Surrogate-model predictions

| crystal | method | remark | result |
|---|---|---|---|
| I41/amd Sn(100) on Fddd Sc2Te3(001) | ML-predicted r2SCAN+rVV10 | this method failed a lab check: work of separation | work per unit area to separate the interface into two free surfaces 0.54 J m⁻² |
| Ca2SiO4(100) grown on NaHF2(01-12) | ML-predicted r2SCAN+rVV10 | - | work per unit area to separate the interface into two free surfaces 0.9 J m⁻² |
| Pm-3m ErMg(100) on Fd-3m YPt2(100) | ML-predicted r2SCAN+rVV10 | - | work per unit area to separate the interface into two free surfaces 3.68 J m⁻² |
| Ni3B(001) grown on Mo3Ge(100) | ML-predicted r2SCAN+rVV10 | - | work per unit area to separate the interface into two free surfaces 5.14 J m⁻² |
| Ni3P(100) grown on IrO2(110) | ML-predicted r2SCAN+rVV10 | - | work per unit area to separate the interface into two free surfaces 2.53 J m⁻² |
| Pd(111)/PdSi(011) (MnP type) interface | ML-predicted r2SCAN+rVV10 | this method has passed no lab check, and failed one on pairs that react | reversible work per unit area to separate the interface into two free surfaces 3.79 J m⁻² |
| CaF2(110) grown on TmNiSb(110) | ML-predicted r2SCAN+rVV10 | - | work per unit area to separate the interface into two free surfaces 0.9 J m⁻² |
| Fm-3m PbSe(100) on F-43m ScPtSb(110) | ML-predicted r2SCAN+rVV10 | - | work per unit area to separate the interface into two free surfaces 1.15 J m⁻² |